Surrogate-model predictions

Q: What does ML-estimated r²SCAN+rVV10 give for rhombohedral indium monoselenide (0001)/potassium antimonide (0001)?
A: The work of separation is 0.34 J/m².

Task: estimate the ML-estimated r²SCAN+rVV10 result for tantalum(111)/zinc germanium phosphide (110) (remark: this method failed a lab check: work of separation).
Answer: work of separation 3.77 J/m²

Q: What does ML-estimated r²SCAN+rVV10 give for pentatitanium trisilicide (10-10)/barium molybdate (112) (remark: this method failed a lab check: work of separation)?
A: The work of separation is 2.02 J/m².

Q: What does ML-estimated r²SCAN+rVV10 give for dysprosium(10-10)/barium orthostannate (001) (remark: this method failed a lab check: work of separation)?
A: The work of separation is 1.42 J/m².

Q: What does ML-estimated r²SCAN+rVV10 give for zirconium trialuminide (101)/vanadium monoboride (010)?
A: The work of separation is 4.09 J/m².

Task: estimate the ML-estimated r²SCAN+rVV10 result for Cmcm ZrSi(010) on Fm-3m SrS(100) (remark: this method failed a lab check: work of separation).
Answer: work of separation 0.49 J/m²

Q: What does ML-estimated r²SCAN+rVV10 give for molybdenum(100)/gallium arsenide (110) (remark: this method failed a lab check: work of separation)?
A: The work of separation is 2.86 J/m².

Task: estimate the ML-estimated r²SCAN+rVV10 result for silver(110)/V3Ge(110).
Answer: work of separation 3.04 J/m²

Task: estimate the ML-estimated r²SCAN+rVV10 result for gold(110)/Pt3Si(10-1).
Answer: work of separation 2.7 J/m²

Q: What does ML-estimated r²SCAN+rVV10 give for zirconium carbide (100)/nickel antimonide (10-11)?
A: The work of separation is 2.26 J/m².

Q: What does ML-estimated r²SCAN+rVV10 give for I41/amd Sn(110) on Fm-3m CaSe(100) (remark: this method failed a lab check: work of separation)?
A: The work of separation is 0.45 J/m².

Task: estimate the ML-estimated r²SCAN+rVV10 result for copper(111)/germanium selenide (100) (remark: this method failed a lab check: work of separation).
Answer: work of separation 1.31 J/m²

Task: estimate the ML-estimated r²SCAN+rVV10 result for Cmcm LaRh(010) on P63/mmc Zr(0001).
Answer: work of separation 2.56 J/m²

Q: What does ML-estimated r²SCAN+rVV10 give for the beryllium(0001)/titanium dioxide (110) (rutile type) interface (remark: this method failed a lab check: a work of adhesion's change between two substrates)?
A: The work of separation is 1.71 J/m².

Task: estimate the ML-estimated r²SCAN+rVV10 result for P-6m2 WN(0001) on Fm-3m Mg2Sn(110) (remark: this method failed a lab check: work of separation).
Answer: work of separation 2.89 J/m²

Task: estimate the ML-estimated r²SCAN+rVV10 result for Ca2PI(10-14)/lithium bromide (100).
Answer: work of separation 0.39 J/m²